ScSe2 [P1] by ML-r2SCAN+rVV10 and r2SCAN => effective g_33 along the optimum direction 96 mV m/N
Rb3LuSb2O6 [P-3m1, No. 164] by ML-r²SCAN => F_vib(600 K) -127 meV atom⁻¹
Sc12GeAs6W2S3 [R-3m] by ML-r²SCAN => predicted electronic band gap E_g with SOC included 0.00 eV
SrSc2O4 [C2/c, No. 15], T = 300 K by ML-r²SCAN => κ-weighted median phonon speed 3.62 km s⁻¹
Ba8Pt4Ag [Cm, No. 8] by ML-GGA-PBEsol => elastic modulus (E) 21.0 GPa
EuNi4 [I4/mmm, No. 139] by ML-r²SCAN => imaginary dielectric function ε_2 (interband only) at 1 eV 40.7
BaLuLiSe3 [Cmcm, No. 63] by ML-r2SCAN+rVV10 => cohesive energy 4.84 eV/atom
NiBi13IrO23 [P21/m, No. 11] by ML-r2SCAN+rVV10 and r2SCAN => absolute infrared intensity of the most intense band 4212 km/mol